Estimates for ideal, clean interfaces

According to estimated r²SCAN+rVV10, Fm-3m YSe(100) on P6222 NbGe2(10-10) has a work of separation (WoS) of 1.86 J/m2.
At the estimated r²SCAN+rVV10 level, NiSb(10-11) [P6_3/mmc]/CdS(110) [F-43m] (remark: this method failed a lab check: work of separation) shows a work of separation (WoS) of 1.15 J/m2.
At the estimated r²SCAN+rVV10 level, matlockite-structured LaOBr(001) covered by Ni(001) (remark: this method failed a lab check: a work of adhesion's change between two substrates) shows an interfacial cleavage energy of 0.66 J/m2.
At the estimated r²SCAN+rVV10 level, V3Ge(110) [Pm-3n]/V3Sb(110) [Pm-3n] shows a work of separation (WoS) of 6.53 J/m2.
At the estimated r²SCAN+rVV10 level, Mo3Si(110) [Pm-3n]/KI(110) [Fm-3m] (remark: this method failed a lab check: work of separation) shows a work of separation (WoS) of 0.95 J/m2.
At the estimated r²SCAN+rVV10 level, PtCoO2(0001) [R-3m]/ZrO2(101) [P4_2/nmc] (remark: this method failed a lab check: work of separation) shows a work of separation (WoS) of 2.69 J/m2.
At the estimated r²SCAN+rVV10 level, Rh(001) on Ni2Si(100) (Co2Si structure) (remark: this method has passed no lab check, and failed one on pairs that react) shows an interfacial cleavage energy of 4.39 J/m2.
At the estimated r²SCAN+rVV10 level, NiTe2(0001) [P-3m1]/Ba2ZnAs2(110) [Ibam] (remark: this method failed a lab check: work of separation) shows a work of separation (WoS) of 0.58 J/m2.
According to estimated r²SCAN+rVV10, B-type pentoxide-structured Nb2O5(111) covered by V(110) (remark: this method failed a lab check: a work of adhesion's change between two substrates) has an interfacial cleavage energy of 3.29 J/m2.
According to estimated r²SCAN+rVV10, Ti2GaC(0001) [P6_3/mmc]/LaAlO3(10-14) [R-3c] (remark: this method failed a lab check: work of separation) has a work of separation (WoS) of 2.48 J/m2.
According to estimated r²SCAN+rVV10, YSi(010) [Cmcm]/PbTi3O7(001) [P2_1/m] (remark: this method failed a lab check: work of separation) has a work of separation (WoS) of 2.13 J/m2.
According to estimated r²SCAN+rVV10, KLaTe2(0001) [R-3m]/La4Ti3O12(0001) [R-3] has a work of separation (WoS) of 0.5 J/m2.
At the estimated r²SCAN+rVV10 level, HfB12(100) [Fm-3m]/Pd7Se2(10-1) [P2_1/c] shows a work of separation (WoS) of 3.68 J/m2.
According to estimated r²SCAN+rVV10, Cu3Au(110) [Pm-3m]/Ti5Si3(10-10) [P6_3/mcm] has a work of separation (WoS) of 3.79 J/m2.
According to estimated r²SCAN+rVV10, B6P(10-11) [R-3m]/GeO2(100) [P4_2/mnm] has a work of separation (WoS) of 2.95 J/m2.
At the estimated r²SCAN+rVV10 level, MoB2(10-14) [R-3m]/NdHg(100) [Pm-3m] shows a work of separation (WoS) of 3.01 J/m2.